Machine-learning estimates, not calculations

InGaZnO4 (P2/m), migration of interstitial Ta, ordered crystalline, charge +4 by estimated r2SCAN → migration enthalpy 1.45 eV
α-quartz SiO2 (P3221), complex of substitutional Al on the Si sublattice and a vacant Si site by ML-estimated HSE06 → binding energy of the pair in charge state -2 0.69 eV
zinc-blende InP (F-43m), Ti on the In sublattice directly beside the Hf_In substitutional defect by ML-predicted HSE06 (remark: shallow levels aren't counted) → location of ε(+2/+1) above the valence band edge 0.74 eV
baddeleyite-type HfO2, complex of a P_O substitution and a N atom at an interstitial site by estimated HSE06 → energy released by the reaction P_O(+3) + N_i(+1) → P_O–N_i(+4) 2.66 eV
cubic In2O3, nitrogen in place of one oxygen atom next to a Cu_i interstitial by ML-predicted HSE06 → binding energy with the Fermi level at mid-gap 0.34 eV
cubic BAs (F-43m), Sc at a site normally held by B and substitutional Ti on the B site on neighbouring sites by surrogate HSE06 → binding energy (positive if they attract) (Fermi level at the valence band's top) 0.16 eV
wurtzite ZnO, F replacing an O atom next to Ta at a Zn site by ML-estimated HSE06 → Fermi-level-dependent binding energy at mid-gap -1.55 eV
YF3 (Pnma), vacancy-mediated S_F (V_F partner) in the 0 charge state, orthorhombic by surrogate HSE06 → hopping barrier for long-range diffusion 1.19 eV
4H-SiC (P63mc), complex of Ga substituting for Si and a Co_i interstitial by ML-estimated HSE06 → binding energy (positive if they attract) (Fermi level at the valence band's top) 1.09 eV
germanium, one Na atom in an interstitial position immediately neighbouring the S-on-Ge substitution by ML-estimated HSE06 (remark: shallow levels aren't counted) → thermodynamic charge transition level (+1/-1) from the valence band 0.72 eV
theta-Al2O3, Hf at a site normally held by Al and one As atom in place of a host Al atom on neighbouring sites by ML-estimated HSE06 → energy lowering upon pairing, As_Al(-1) + Hf_Al(0) → As_Al–Hf_Al(-1) 1.64 eV
litharge-type SnO, N_O-F_i complex by ML-predicted HSE06 (remark: shallow levels aren't counted) → energy of the 0/-2 transition above the valence band top 0.58 eV